Surrogate-model predictions

With ML-estimated r2SCAN+rVV10, we obtain for hexagonal cobalt(10-10)/cubic lanthanum monosulfide (100) a work of separation W_sep of 2.42 J/m^2.
Calculations on titanium disilicide (111) [Fddd]/hexagonal NbAu2(11-20) with ML-estimated r2SCAN+rVV10 yield a work of separation W_sep of 2.99 J/m^2.